Machine-learning estimates for real and hypothetical materials (not calculations).

compound & space group & method & elastic constant (C12) [GPa] \\
\hline
Nb₂Hf₃Ga & P6₃/mmc & ML-DFT-r2SCAN & 102 \\
MgNb₃Sc₄ & P4/mmm & ML-DFT-r2SCAN & 50 \\
V₆HfGe & P4̄2₁m & ML-DFT-r2SCAN & 122 \\
Tb₃Be₂Ge₄ & C2/m & ML-DFT-r2SCAN & 61 \\
C₉H₈O₄S & P1̄ & ML-DFT-r2SCAN & 10 \\
BaPd₂ & Fd3̄m & ML-DFT-r2SCAN & 65 \\
P₃H₈C₃O₂ & P1̄ & ML-r²SCAN+rVV10 and r²SCAN & 8 \\
NbCoPt & Cmcm & ML-DFT-r2SCAN & 167 \\
Rh₆Ga₅Ge & Cmmm & ML-DFT-r2SCAN & 143 \\
TiPt₂SnRe & P4/nmm & ML-DFT-r2SCAN & 154 \\
(C₂H₅)₄(Te₄O₁₂) & P1̄ & ML-r²SCAN+rVV10 & 11 \\
Mn5Ti(PO4)6 & P1 & ML-r²SCAN+U & 104 \\
C₁₂H₁₀Li₂Br₄O₁₀ & P2₁/m & ML-r²SCAN+rVV10 & 12 \\
YGdO₃ & Pnma & ML-r²SCAN+U & 107 \\
GaPd₂Au₆ & C2/m & ML-DFT-r2SCAN & 141 \\
C₁₁H₄O₃Te₂ & P2₁ & ML-r²SCAN+rVV10 & 9 \\
C₁₄H₁₄InN₂O₄ & P1̄ & ML-r²SCAN+rVV10 & 11 \\
W₂CoPt & I4/mmm & ML-DFT-r2SCAN & 234 \\
Zr₃Ni₃Al & C2 & ML-DFT-r2SCAN & 114 \\
Ni3VO4 & P-43m & ML-DFT-r2SCAN & 130 \\
barium orthothiophosphate & P3̄m1 & ML-r²SCAN+rVV10 & 26 \\
Ba2Eu3SbIr2 & P42/mmc & ML-r²SCAN+rVV10 & 29 \\
MgPt2Zn & P4/mmm & ML-DFT-r2SCAN & 112 \\
YbRh₂Sb₂ & P4/nmm & ML-DFT-r2SCAN & 87 \\
C₂₀H₁₄SrN₁₆S₂ & P1̄ & ML-r²SCAN+rVV10 & 13 \\
Ru₄Pb₇O₁₉ & C2/m & ML-r²SCAN+rVV10 & 80 \\
W₆Mn₆O & Fd3̄m & ML-DFT-r2SCAN & 116 \\
Pd₃Ta₂ & R3̄m & ML-DFT-r2SCAN & 177 \\
YbRhGe & Pnma & ML-DFT-r2SCAN & 70 \\
TiZr₂Ru & Immm & ML-DFT-r2SCAN & 83 \\
MgPd₂Cu & Fm3̄m & ML-DFT-r2SCAN & 122 \\
Mo₆W & R3̄ & ML-DFT-r2SCAN & 178 \\